cotunnite-type BaH2(011)/trigonal Te(10-10), coincidence cell 2 / ML-r2SCAN+rVV10 with HSE06 band edges / VBM of BaH2 relative to Te: -1.5 eV
defect chalcopyrite ZnAl2Te4(100)/zircon-type HfSiO4(101) / ML-r2SCAN+rVV10 with HSE06 band edges / VBM of ZnAl2Te4 relative to HfSiO4: 0.6 eV
orthorhombic perovskite LaCrO3(100)/tetragonal AlInP2(100) [zincblende (110)], coincidence cell 2 / ML-r2SCAN+rVV10 with HSE06 band edges / VBM of LaCrO3 relative to AlInP2: -1.9 eV
Fm-3m PrN(100) on C2/m MgV2O6(10-1) / ML-r2SCAN+rVV10 with HSE06 band edges (remark: 4f levels left out) / VBM of PrN relative to MgV2O6: 3.3 eV
orthorhombic AlGaN2(100) [wurtzite (11-20)]/tetragonal GeO2(110) / ML-r2SCAN+rVV10 with HSE06 band edges / VBM of AlGaN2 relative to GeO2: 1.5 eV
zinc-blende BN(110)/monoclinic ZnSiO3(100), coincidence cell 3 / ML-r2SCAN+rVV10 with HSE06 band edges / VBM of BN relative to ZnSiO3: 1.0 eV
bixbyite Dy2O3(110)/tetragonal MgH2(110) / ML-r2SCAN+rVV10 with HSE06 band edges (remark: 4f levels left out) / VBM of Dy2O3 relative to MgH2: -0.5 eV
R3m BaTiO3(11-20) on P63/mmc MoSe2(0001) / ML-r2SCAN+rVV10 with HSE06 band edges / VBM of BaTiO3 relative to MoSe2: -1.8 eV
rhombohedral CuAlO2(01-12)/monoclinic TaON(11-1) / ML-r2SCAN+rVV10 with HSE06 band edges / VBM of CuAlO2 relative to TaON: 0.9 eV
P42/mnm ZnF2(110) on P42/mnm SiO2(100), fit 3 / ML-r2SCAN+rVV10 with HSE06 band edges / VBM of ZnF2 relative to SiO2: -0.8 eV
monoclinic As2Se3(010)/hexagonal MoS2(0001) / ML-r2SCAN+rVV10 with HSE06 band edges / VBM of As2Se3 relative to MoS2: 0.0 eV
cubic SrF2(110)/monoclinic GeS2(001) / ML-r2SCAN+rVV10 with HSE06 band edges / VBM of SrF2 relative to GeS2: -1.7 eV
cubic RbF(100)/tetragonal AlInP2(001) [zincblende (100)] / ML-r2SCAN+rVV10 with HSE06 band edges / VBM of RbF relative to AlInP2: -4.4 eV
orthorhombic Sr2In2O5(100)/cubic MnSe(100) / ML-r2SCAN+rVV10 with HSE06 band edges / VBM of Sr2In2O5 relative to MnSe: -0.6 eV
Fm-3m K2Pt(111) on I41/amd TbVO4(100) / ML-r2SCAN+rVV10 with HSE06 band edges (remark: 4f levels left out) / VBM of K2Pt relative to TbVO4: 3.7 eV
cubic CsCl(110)/rhombohedral KErTe2(10-14) / ML-r2SCAN+rVV10 with HSE06 band edges (remark: 4f levels left out) / VBM of CsCl relative to KErTe2: -3.4 eV
cubic NaBr(110)/monoclinic La2SiO5(10-1) / ML-r2SCAN+rVV10 with HSE06 band edges / VBM of NaBr relative to La2SiO5: 0.2 eV
tetragonal PbClF(001)/B1 LiH(100) / ML-r2SCAN+rVV10 with HSE06 band edges / VBM of PbClF relative to LiH: -3.1 eV
R3c BiFeO3(11-20) on F-43m ZnSe(100) / ML-r2SCAN+rVV10 with HSE06 band edges / VBM of BiFeO3 relative to ZnSe: -1.5 eV
Cm AlGa3N4(010) [wurtzite (11-20)] on Pnma LaLuO3(001) / ML-r2SCAN+rVV10 with HSE06 band edges / VBM of AlGa3N4 relative to LaLuO3: 1.0 eV
cubic CdS(110)/hexagonal InGaO3(11-20) / ML-r2SCAN+rVV10 with HSE06 band edges / VBM of CdS relative to InGaO3: 1.3 eV
P-3m1 CaO2H2(0001) on I4/mmm K2UO4(001) / ML-r2SCAN+rVV10 with HSE06 band edges / VBM of CaO2H2 relative to K2UO4: -1.3 eV
tetragonal SrWO4(001)/orthorhombic Si2CN4(100) / ML-r2SCAN+rVV10 with HSE06 band edges / VBM of SrWO4 relative to Si2CN4: -1.8 eV
orthorhombic MoO3(100)/tetragonal MgF2(100) / ML-r2SCAN+rVV10 with HSE06 band edges / VBM of MoO3 relative to MgF2: 1.6 eV